Machine-learning estimates, not calculations

germanium-I, titanium at a substitutional site next to nitrogen at a substitutional site (Ti$_\text{Ge}$–N$_\text{Ge}$) by estimated DFT-HSE06 -> E$_{bind}$ for N$_\text{Ge}$ (q = +1) + Ti$_\text{Ge}$ (q = 0) -> (N$_\text{Ge}$-Ti$_\text{Ge}$) (q = +1) (isolated defects minus complex) 0.77 eV
monoclinic zirconia, interstitial fluorine atom next to an interstitial chromium atom (F$_\text{i}$–Cr$_\text{i}$) by ML-estimated DFT-HSE06 -> E$_{bind}$ for Cr$_\text{i}$ (q = +3) + F$_\text{i}$ (q = -1) -> (Cr$_\text{i}$-F$_\text{i}$) (q = +2) (isolated defects minus complex) 0.97 eV
4H-silicon carbide (P6$_3$mc), ruthenium dopant on a carbon site next to a gallium dopant on a silicon site (Ru$_\text{C}$–Ga$_\text{Si}$) by ML-predicted DFT-HSE06 -> E$_{bind}$ for Ga$_\text{Si}$ (q = -1) + Ru$_\text{C}$ (q = 0) -> (Ga$_\text{Si}$-Ru$_\text{C}$) (q = -1) (isolated defects minus complex) 0.55 eV
ZrSiO4 (I41/amd), Ga on Si's site next to Na on Si's site by estimated DFT-HSE06 (remark: shallow levels aren't counted) -> (0/-1) defect level below the bottom of the conduction band 4.99 eV
HfO2 (Pca21), Mn on Hf's site next to interstitial Cu by ML-estimated DFT-HSE06 -> E$_{bind}$ for Mn$_\text{Hf}$ (q = -1) + Cu$_\text{i}$ (q = +2) -> (Mn$_\text{Hf}$-Cu$_\text{i}$) (q = +1) (isolated defects minus complex) 1.15 eV
β-silicon nitride, gallium dopant on a silicon site next to an arsenic dopant on a nitrogen site (Ga$_\text{Si}$–As$_\text{N}$) by ML-DFT-HSE06 (remark: shallow levels aren't counted) -> (+3/+2) defect level above the top of the valence band 0.23 eV
ordered Hf$_{0.5}$Zr$_{0.5}$O$_2$ (Pc), vacant zirconium site next to a tungsten dopant on a hafnium site (Va$_\text{Zr}$–W$_\text{Hf}$), compositionally ordered alloy by ML-predicted DFT-HSE06 (remark: shallow levels aren't counted) -> (-7/-8) defect level above the top of the valence band 5.51 eV
corundum (alumina), magnesium dopant on an aluminum site next to a beryllium dopant on an aluminum site (Mg$_\text{Al}$–Be$_\text{Al}$) by ML-predicted DFT-HSE06 (remark: shallow levels aren't counted) -> (+1/0) defect level above the top of the valence band 0.69 eV
diamond cubic silicon, interstitial manganese atom next to an interstitial potassium atom (Mn$_\text{i}$–K$_\text{i}$) by estimated DFT-HSE06 -> E$_{bind}$ for K$_\text{i}$ (q = +1) + Mn$_\text{i}$ (q = 0) -> (K$_\text{i}$-Mn$_\text{i}$) (q = +1) (isolated defects minus complex) 0.29 eV
2H-molybdenum disulfide (P6$_3$/mmc), interstitial chlorine atom next to a germanium dopant on a molybdenum site (Cl$_\text{i}$–Ge$_\text{Mo}$) by ML-DFT-HSE06 -> E$_{bind}$ for Ge$_\text{Mo}$ (q = -1) + Cl$_\text{i}$ (q = +1) -> (Ge$_\text{Mo}$-Cl$_\text{i}$) (q = 0) (isolated defects minus complex) 1.01 eV
wurtzite zinc oxide, tellurium dopant on an oxygen site next to an indium dopant on a zinc site (Te$_\text{O}$–In$_\text{Zn}$) by ML-estimated DFT-HSE06 -> E$_{bind}$ for In$_\text{Zn}$ (q = +1) + Te$_\text{O}$ (q = 0) -> (In$_\text{Zn}$-Te$_\text{O}$) (q = +1) (isolated defects minus complex) 0.01 eV
bcc tantalum, tantalum-vacancy-assisted migration of tantalum-site indium by estimated DFT-r2SCAN -> migration barrier 1 eV